# Surrogate-model predictions for known or invented materials (not simulated directly)

[ML-r2SCAN shifted to the HSE06 gap] CaVTeO6 [#11]: birefringence at 589 nm = 0.179
[ML-r2SCAN+rVV10 shifted to the HSE06 gap] BaMgZn6Se4S4 [#119]: birefringence at 589 nm = 0.027